Estimates, from a fitted model

For each compound: ML-estimated band gap [eV]; ML-estimated bulk modulus K [gigapascals]
Pb0.92P0.08O2: 2.0 130
CuGa0.9Al0.1SeTe: 1.5 59
Pb0.99Eu0.01Te: 0.33 41
KYTi2O6: 3.3 160
LiAl(IO3)4: 4.4 33
Cs3NaSb4Se8: 1.6 17
K2SrGeS4: 3.8 27
RbY(SO3)2: 5.8 34
C0.05In0.95N (Fm-3m): 1.7 160
FeH6Se2O6: 3.1 32
GeSe0.01S0.99: 1.6 37
Rb2SiSeS2: 3.1 18
SmLiW2O8: 4.3 110
RbCaF2.97H0.03: 10.9 50
ErB5NiO10 (P21/c): 4.6 200
Tl2GeO3: 2.8 29
SrCaZn0.2Cd0.8Sb2: 0.8 40
YMg2Sn2Sb4As: 0.49 50
PFe3O5F (P21/c): 3.3 120
Mg2In2S2Se3: 2.4 40
RbSbO2: 3.0 26
Sr0.85Ca0.15HSbO4 (P1): 3.9 80
InSiSe3: 1.8 37
Cd2P2Li10CCl2O11: 5.1 59
Cs2NaScBr6: 4.3 17
Rb2Al2Nd2O7: 5.4 90
Hg3K2Se4 (C2/c): 1.9 24
YbEu6Nb2VO18: 3.5 140
Sr2LuTaO6: 4.7 150
Rb3AsP2S11: 2.6 14
Ba3Zr1.5Hf0.5Se7: 0.9 55
Ca0.95Ba0.05B6: 1.4 170